Estimates, from a fitted model

Each compound, then its ML-estimated band gap [electron volts]
lithium iron holmium oxide LiFe$_{0.6}$Ho$_{0.4}$O$_2$: 2.09
In$_{0.53}$Ga$_{0.37}$Al$_{0.1}$As$_{0.99}$Sb$_{0.01}$: 0.92
ordered K$_{0.5}$Li$_{0.5}$Br: 7.03
Al1 In1 Se4 Zn1: 2.53
As3 Ba3 Cl1 O10: 4.87
Ge$_{0.4}$Si$_{0.6}$Te$_2$: 0.70
LaTiSbSe6: 0.67
N3 O1 Sr3 Ta1: 2.58